Estimated by a model fitted to DFT

We ran ML-predicted r2SCAN+rVV10 on cubic NaI(100)/tetragonal PdS(101) and found that its work per unit area to separate the interface into two free surfaces is 0.5 J/m².

When cubic Li(110)/cubic HoTl(100) is calculated with ML-predicted r2SCAN+rVV10, the work per unit area to separate the interface into two free surfaces is 1.7 J/m².